The numbers that follow are not calculations or measurements: all are machine-learned estimates of what the specified method would give. Some random noise has been added.

Method: ML-predicted HSE; property: association energy for neutral pair from neutral constituents (positive = bound); structure: S on Ge's site next to interstitial Ta in zinc-blende SiGe (F-43m, an ordered alloy); value: 1.9 eV.
The entry for a pair made of Sr at a substitutional site and interstitial Mn in Si records the ML-predicted HSE binding energy of the complex (positive if bound) for neutral defects as 2.5 eV.
The total vacancy-dopant binding energy obtained with ML-predicted HSE for the SMgV cluster in diamond cubic Si (Fd-3m) (remark: all defects neutral) is 5.5 eV.
With exchange and correlation described by ML-predicted HSE, the association energy (neutral pair from neutral constituents, > 0 is attractive) for a vanadium substitutional paired with a cadmium substitutional in diamond-cubic Ge (Fd-3m) is 0.6 eV.
For a system consisting of Cd on Ge's site next to interstitial Fe in zinc-blende SiGe (F-43m, an ordered alloy), the ML-predicted HSE binding energy (neutral defects, energy released on pairing) is about 1.4 eV.
The ML-predicted HSE result for the incremental binding energy (separate cluster and interstitial minus the combined complex, all neutral) of Au at an interstitial site held at the dopant-decorated vacancy GeV in diamond cubic Si (Fd3̄m) is 6.1 eV.
The ML-predicted HSE incremental interstitial binding energy for interstitial Cl added to the vacancy-dopant cluster Zn2V in diamond-cubic Ge (Fd-3m) (remark: all defects neutral) is 3.80 eV.
For a complex of one vacancy and two S and two C on adjoining lattice sites in Si-I (remark: all defects neutral), ML-predicted HSE gives the total binding energy as 7.0 eV.
Next is Si containing an interstitial Na atom attached to the C3V complex (remark: all defects neutral), where ML-predicted HSE puts the binding energy of the added interstitial at 4.4 eV.
